Estimates, from a fitted model

For each compound: ML-estimated in-plane lattice constant [ångströms]; ML-estimated melting point [kelvins]
P6/mmm Ta0.21Mo0.79B2: 3.049, 2644
Pb0.92Hg0.08Mn0.283Nb0.567Ti0.15O3 (#99): 4.500, 1365
CaMg3CN4 (#88): 8.05, 1487
Ba5N4 (#87): 7.67, 1129
Fd-3m ErV2: 7.70, 1535
CaCo1.034Rb0.63Ni0.206As2 (#139): 4.265, 1302
LaRh3Si (#221): 4.385, 1737
CaYb2 (#191): 6.99, 1017
I4/mmm Ni2MnTl0.53Fe0.47: 5.377, 1312
CuPdW (#198): 3.888, 1581
Ca0.78Eu0.22TiO3 (#221): 4.876, 2092
I4/mmm ScAu4Mg2: 7.09, 1363
K2Mn3P4Na4O12 (#166): 6.73, 1236
Zn0.1Cu0.9CrFeO4 (#227): 8.09, 1634
Mg1.9B2Ce0.1P0.72Ir5 (#127): 9.82, 1918
Zr0.3Hf0.7C0.96 (#225): 4.453, 3869